At the ML-r²SCAN+rVV10 on a learned potential's paths level, Cs migration by the vacancy mechanism in Cs3PtP2 in C2221 (path: the easiest) shows a migration barrier of 0.37 eV. According to ML-HSE06 on a learned potential's paths, O migration by the vacancy mechanism in Ba4Pu3TiO12 in I4mm (charge: -2, path: the easiest) has a migration barrier of 0.51 eV. At the ML-HSE06 on a learned potential's paths level, interstitial Ag diffusion in AgVBi2Se6 (silver vanadium bismuth selenide) in No. 1 (ion charge: 1, path: the easiest) shows a migration barrier of 0.28 eV. According to ML-r²SCAN on a learned potential's paths, Mg migration by the vacancy mechanism in Mg4SiGe3P8 in I-42d (charge: 2, path: the easiest) has a migration barrier of 0.70 eV. At the ML-r²SCAN on a learned potential's paths level, Ti vacancy migration in Ti2CBi2 in No. 164 (path: the easiest) shows a migration barrier of 1.94 eV. According to ML-HSE06 on a learned potential's paths, O vacancy migration in Ca2Te2O7 in No. 8 (ion charge: 1, path: the easiest) has a migration barrier of 0.57 eV. At the ML-r²SCAN on a learned potential's paths level, O vacancy migration in KLuS2O8 in No. 148 (ion charge: -2, path: the easiest) shows a migration barrier of 0.62 eV. At the ML-r²SCAN+rVV10 on a learned potential's paths level, interstitial Hg diffusion in Hg3Mo8Se16 (mercury molybdenum selenide) in No. 166 (ion charge: 2, path: the easiest) shows a migration barrier of 0.51 eV.